Surrogate-model predictions

1. polar orthorhombic HfO2, H interstitial next to Cu at a site normally held by Hf: ML-HSE06 (remark: shallow levels aren't counted) ε(+1/0) above the valence band maximum 0.75 eV
2. θ-Al2O3, Ga on Al's site next to Nb on Al's site: ML-estimated HSE06 (remark: shallow levels aren't counted) +2/+1 charge-state transition energy above the VBM 3.19 eV
3. h-BN, Al substituting for B paired with a Fe interstitial: ML-estimated HSE06 (remark: shallow levels aren't counted) position of the +2/+1 level above the VBM 0.83 eV
4. β-Si3N4, Nb_Si-V_N pair: estimated HSE06 (remark: shallow levels aren't counted) -2/-3 charge-state transition energy above the VBM 5.39 eV